Surrogate-model predictions

{"compound": "R-3m Bi(01-12) on Pnma SrH2(100)", "method": "surrogate r2SCAN+rVV10", "remark": "this method failed a lab check: work of separation", "ideal work of separation (W_sep) [J/m²]": 0.6}
{"compound": "ScB12 (100)/MgS (100)", "method": "surrogate r2SCAN+rVV10", "remark": "this method failed a lab check: work of separation", "ideal work of separation (W_sep) [J/m²]": 1.1}
{"compound": "YSe (100)/V3Si (100)", "method": "surrogate r2SCAN+rVV10", "ideal work of separation (W_sep) [J/m²]": 1.94}
{"compound": "R-3m GeSb2Te4(0001) on I4/mcm KInTe2(100)", "method": "surrogate r2SCAN+rVV10", "ideal work of separation (W_sep) [J/m²]": 0.24}
{"compound": "Zr (0001)/Ir4Si5 (001)", "method": "surrogate r2SCAN+rVV10", "ideal work of separation (W_sep) [J/m²]": 3.95}
{"compound": "Nb (100)/Ti5Si4 (001)", "method": "surrogate r2SCAN+rVV10", "ideal work of separation (W_sep) [J/m²]": 4.31}
{"compound": "Bi2Ru2O7 (100)/Ag (110)", "method": "surrogate r2SCAN+rVV10", "ideal work of separation (W_sep) [J/m²]": 1.39}
{"compound": "Zr (10-10)/SrZrN2 (10-14)", "method": "surrogate r2SCAN+rVV10", "remark": "this method failed a lab check: work of separation", "ideal work of separation (W_sep) [J/m²]": 1.99}
{"compound": "Ru (10-11)/rhombohedral MoS2 (0001)", "method": "surrogate r2SCAN+rVV10", "remark": "this method failed a lab check: work of separation", "ideal work of separation (W_sep) [J/m²]": 1.71}
{"compound": "bcc W (100)/AlF3 (01-12)", "method": "surrogate r2SCAN+rVV10", "remark": "this method failed a lab check: work of separation", "ideal work of separation (W_sep) [J/m²]": 0.89}
{"compound": "HfH2 (101)/LaN (100)", "method": "surrogate r2SCAN+rVV10", "remark": "this method failed a lab check: work of separation", "ideal work of separation (W_sep) [J/m²]": 1.39}
{"compound": "Fm-3m Pt(100) on P21/c Ca3WO6(10-1)", "method": "surrogate r2SCAN+rVV10", "remark": "this method failed a lab check: work of separation", "ideal work of separation (W_sep) [J/m²]": 1.62}